Surrogate-model predictions

At the ML-r2SCAN+rVV10 level, a R-3m RbYS2(0001)/Cmcm La3TaO7(110) stack shows an interfacial work of separation of 0.2 J/m2.
According to ML-r2SCAN+rVV10, Fm-3m ZrN(100) on I41md TaAs(103) has an interfacial work of separation of 1.7 J/m2.
According to ML-r2SCAN+rVV10, a P6_3/mmc WSe2(0001)/P2_1/m PbTi3O7(001) stack has an interfacial work of separation of 0.3 J/m2.
At the ML-r2SCAN+rVV10 level, Im-3m Cr(111) on Im-3m Na(110) shows an interfacial work of separation of 1.3 J/m2.
At the ML-r2SCAN+rVV10 level, a P4_132 Nb3Al2C(100)/Fm-3m TbTe(100) stack shows an interfacial work of separation of 1.7 J/m2.
According to ML-r2SCAN+rVV10, the TiAl(101)/Pd2Si(0001) (Fe2P type) interface (remark: this method has passed no lab check, and failed one on pairs that react) has an interfacial work of separation of 3.3 J/m2.
At the ML-r2SCAN+rVV10 level, an I-4 Ni3P(100)/Fd-3m ZnRh2O4(100) stack (remark: this method failed a lab check: work of separation) shows an interfacial work of separation of 2.7 J/m2.
According to ML-r2SCAN+rVV10, a P4bm Ba2TiSi2O8(100)/Pnnm OsP2(010) stack has an interfacial work of separation of 1 J/m2.
At the ML-r2SCAN+rVV10 level, a P4/mmm FePd(001)/Pm-3n V3Sn(110) stack shows an interfacial work of separation of 5.9 J/m2.
According to ML-r2SCAN+rVV10, P6/mmm HfB2(10-11) on Fm-3m Ag(110) has an interfacial work of separation of 2.3 J/m2.
According to ML-r2SCAN+rVV10, a Fm-3m Yb(110)/Fdd2 Y3Ge5(001) stack has an interfacial work of separation of 2.2 J/m2.
According to ML-r2SCAN+rVV10, a P4/mcc TaTe4(100)/Pm-3m ScRh3(111) stack has an interfacial work of separation of 1.9 J/m2.
At the ML-r2SCAN+rVV10 level, Pm-3m ErMg(100) on Pm-3m Sr3BiN(100) (remark: this method failed a lab check: work of separation) shows an interfacial work of separation of 1.3 J/m2.
According to ML-r2SCAN+rVV10, an Ibam Ti6Ge5(011)/R-3m RbLuS2(10-14) stack (remark: this method failed a lab check: work of separation) has an interfacial work of separation of 1.2 J/m2.
At the ML-r2SCAN+rVV10 level, the Pd(111)/V-terminated V3Si(001) (A15 type) interface (remark: this method has passed no lab check, and failed one on pairs that react) shows an interfacial work of separation of 4.4 J/m2.
According to ML-r2SCAN+rVV10, a P6/mmm TaB2(10-12)/P-1 Fe3Al2Si3(001) stack (remark: this method failed a lab check: work of separation) has an interfacial work of separation of 4.4 J/m2.
According to ML-r2SCAN+rVV10, an I4/mcm Mo5Ge3(101)/Pnma IrGe(011) stack has an interfacial work of separation of 3.2 J/m2.
According to ML-r2SCAN+rVV10, a Fd-3m ZrMo2(111)/Pm-3m TbMg(100) stack has an interfacial work of separation of 3.3 J/m2.
At the ML-r2SCAN+rVV10 level, R-3m CuAlO2(01-12) on Immm K2PtS2(011) shows an interfacial work of separation of 0.7 J/m2.
At the ML-r2SCAN+rVV10 level, a Pm-3m SrTl(111)/F-43m LiZnP(110) stack (remark: this method failed a lab check: work of separation) shows an interfacial work of separation of 0.9 J/m2.
At the ML-r2SCAN+rVV10 level, Fm-3m Ca(100) on Fm-3m MgO(100) (remark: this method failed a lab check: work of separation) shows an interfacial work of separation of 0.3 J/m2.
According to ML-r2SCAN+rVV10, a Cmc2_1 BaMgF4(010)/Fm-3m HgF2(111) stack has an interfacial work of separation of 0.6 J/m2.
At the ML-r2SCAN+rVV10 level, a R-3m CaGa2As2(10-14)/R-3m Ba2PCl(0001) stack shows an interfacial work of separation of 0.5 J/m2.
According to ML-r2SCAN+rVV10, a Pnnm InS(010)/R-3m Sr2NI(10-14) stack has an interfacial work of separation of 0.9 J/m2.